Surrogate-model predictions

Q: What does ML-estimated r²SCAN+rVV10 give for a film of cubic magnesium stannide (110) on monoclinic lanthanum vanadate (001)?
A: The work of separation W_sep is 0.98 J m⁻².

Task: estimate the ML-estimated r²SCAN+rVV10 result for F-43m GaN(100) on P-3m1 ZrS2(0001).
Answer: work of separation W_sep 1.26 J m⁻²

Task: estimate the ML-estimated r²SCAN+rVV10 result for a film of tetragonal krypton difluoride (101) on trigonal Hf2N2S(01-11).
Answer: work of separation W_sep 1.77 J m⁻²

Q: What does ML-estimated r²SCAN+rVV10 give for P63/mmc Cr2AlC(0001) on Pm-3m ThRh3(100)?
A: The work of separation W_sep is 5.83 J m⁻².